According to ML-r2SCAN meta-GGA, Sb32TeO47 (Ibam) has a static k value of 31.
According to ML-HSE06 hybrid DFT, TiFe3Cu3O12 (R-3) has an estimated band gap of 0.1 eV.
At the ML-r2SCAN meta-GGA level, a neutral Va_C center in TaMo4C4 (I4/m) (C-rich limit) shows a formation energy of 0.6 eV.
According to ML-r2SCAN and r2SCAN+rVV10, InYSe3 (Cmc21) has a static k value of 12.
At the ML-HSE06+SOC level, the interface of ZnCdSe (Zn fraction 0.25) with Zn0.5Mg0.5Se0.625Te0.375, pseudomorphic on InP(001) (remark: this method failed a lab check) shows an Ev(Zn0.25Cd0.75Se) - Ev(Zn0.5Mg0.5Se0.625Te0.375) of -0.2 eV.
According to ML-r2SCAN meta-GGA, a RuPt electrode on amorphous ZrO2 (remark: a learned potential made the glass) has a rigid work of separation of 1.8 J m-2.
At the ML-r2SCAN meta-GGA level, Sr2Pd(OH)8(010) surface (P21/c) (from the bulk band edges) shows an ionization potential (IP) of 5.5 eV.
According to ML-r2SCAN meta-GGA, a-Ta-Ba-Zr-O (cation ratio Ta:Ba:Zr = 64:25:11) (remark: a learned potential made the glass) has a static relative permittivity of 17.